Within ML-r2SCAN, Ag2Sn5 (C2/m) is found to have a plasma frequency of 6.70 eV.

the BaSr3Ca2(102) surface (P4/mmm) was studied in ML-r2SCAN, where its surface energy equals 0.40 J/m².

Antisite selenium on the indium sublattice in In3AsSe3 (R3m) was studied in ML-HSE06 (remark: further charges may be stable), where its transition level above valence band (+1/0) equals 0.45 eV.

Pd8Ga2B (C2/m) was studied in ML-r2SCAN, where its bulk modulus equals 168 GPa.